Compound; Symmetry; Method; Hole effective mass mh* [mₑ]
AuSrBaP; F4̄3m, cubic; ML-r2SCAN+rVV10; 0.33
C₄H₈AgNO₂S; P2₁2₁2₁, orthorhombic; ML-r2SCAN+rVV10; 3.8
Co₃CrBa₃F₁₅; P1, triclinic; ML-r2SCAN+U; 48
AgBOSe; P4/nmm, tetragonal; ML-DFT-r2SCAN; 0.50
CaLiB₉; P2₁, monoclinic; ML-DFT-r2SCAN; 0.45
Mo₂VCrO₆; R3, rhombohedral; ML-r2SCAN+U; 7.3
WIn₂O₆; P2/c, monoclinic; ML-DFT-r2SCAN; 4.6
Hg₂₀H₂₃As₃O₇; P1, triclinic; ML-r2SCAN+rVV10; 1.30
Ta₂PbK₂O₇; Imm2, orthorhombic; ML-DFT-r2SCAN; 1.45
Cu₁₄Ti₃Ba₃Cs₆P₂S₂₇; P2₁, monoclinic; ML-DFT-r2SCAN; 7.0
NpRb₂F₆; Cmcm, orthorhombic; ML-DFT-r2SCAN; 48
PaNa₅Se₅; C2/m, monoclinic; ML-r2SCAN+rVV10; 2.48